Surrogate-model predictions

wurtzite gallium nitride, Al(Ga)–O(i) center by estimated hybrid DFT (HSE06) (remark: shallow levels aren't counted) -> (0/2-) charge transition level below the CBM 0.57 eV
InGaZnO4 in P2/m, Re on In's site next to W on Zn's site, an ordered alloy by ML-hybrid DFT (HSE06) (remark: shallow levels aren't counted) -> (4+/3+) charge transition level below the CBM 1.34 eV
hafnon (hafnium silicate), V(Si)–Cu(i) center by surrogate hybrid DFT (HSE06) (remark: shallow levels aren't counted) -> (2-/3-) charge transition level below the CBM 3.82 eV
monoclinic ZrO2 in P21/c, Nb on Zr's site next to Ti on Zr's site by ML-predicted hybrid DFT (HSE06) (remark: shallow levels aren't counted) -> (0/1-) charge transition level below the CBM 1.21 eV
2H-tungsten diselenide, Zr(W)–F(i) center by surrogate hybrid DFT (HSE06) (remark: shallow levels aren't counted) -> (2-/3-) charge transition level below the CBM 0.45 eV
carbon in Fd-3m, B(C)–H(i) center by ML-hybrid DFT (HSE06) (remark: shallow levels aren't counted) -> (1-/2-) charge transition level below the CBM 0.25 eV
4H-SiC in P63mc, Ga on Si's site next to interstitial Be by surrogate hybrid DFT (HSE06) (remark: shallow levels aren't counted) -> (1+/1-) charge transition level below the CBM 0.46 eV
monoclinic hafnium oxide, Br(O)–H(i) center by surrogate hybrid DFT (HSE06) (remark: shallow levels aren't counted) -> (0/2-) charge transition level below the CBM 0.3 eV
wurtzite zinc oxide, C(i)–F(i) center by ML-estimated hybrid DFT (HSE06) (remark: shallow levels aren't counted) -> (0/1-) charge transition level below the CBM 0.12 eV
rhombohedral lanthanum aluminate in R-3c, P(O)–W(Al) center by surrogate hybrid DFT (HSE06) (remark: shallow levels aren't counted) -> (6+/4+) charge transition level below the CBM 4.03 eV
zinc-blende indium phosphide, Ca(In)–Ni(In) center by surrogate hybrid DFT (HSE06) (remark: shallow levels aren't counted) -> (1-/2-) charge transition level below the CBM 0.7 eV
bixbyite indium oxide in Ia-3, Ga(O)–Cr(i) center by ML-estimated hybrid DFT (HSE06) (remark: shallow levels aren't counted) -> (5+/2+) charge transition level below the CBM 1.43 eV
silicon-I, Zr(Si)–Si(i) center by ML-predicted hybrid DFT (HSE06) (remark: shallow levels aren't counted) -> (2+/0) charge transition level below the CBM 0.4 eV
alpha-SnO in P4/nmm, Mg on Sn's site next to P on Sn's site by surrogate hybrid DFT (HSE06) (remark: shallow levels aren't counted) -> (1+/1-) charge transition level below the CBM 0.31 eV
HfZrO4 in Pc, P on Hf's site next to a vacancy of O, an ordered alloy by estimated hybrid DFT (HSE06) (remark: shallow levels aren't counted) -> (2-/3-) charge transition level below the CBM 0.62 eV
BN in F-43m, F on N's site next to Lu on B's site by ML-predicted hybrid DFT (HSE06) (remark: shallow levels aren't counted) -> (2+/1+) charge transition level below the CBM 2.68 eV
theta-Al2O3 in C2/m, W on Al's site next to interstitial N by surrogate hybrid DFT (HSE06) (remark: shallow levels aren't counted) -> (4+/2+) charge transition level below the CBM 6.24 eV
zinc-blende ZnSe in F-43m, Ca on Zn's site next to Li on Zn's site by ML-predicted hybrid DFT (HSE06) (remark: shallow levels aren't counted) -> (0/1-) charge transition level below the CBM 2.34 eV
beta-gallium oxide, Mo(Ga)–Sb(Ga) center by ML-hybrid DFT (HSE06) (remark: shallow levels aren't counted) -> (5+/4+) charge transition level below the CBM 3.48 eV
magnesium oxide in Fm-3m, Ba(Mg)–Na(Mg) center by ML-predicted hybrid DFT (HSE06) (remark: shallow levels aren't counted) -> (1+/0) charge transition level below the CBM 6.1 eV
sinoite (disilicon dinitride oxide), K(Si)–Zn(Si) center by surrogate hybrid DFT (HSE06) (remark: shallow levels aren't counted) -> (3-/4-) charge transition level below the CBM 3.05 eV
diamond-cubic germanium, Ga(Ge)–Ni(i) center by ML-hybrid DFT (HSE06) (remark: shallow levels aren't counted) -> (0/1-) charge transition level below the CBM 0.47 eV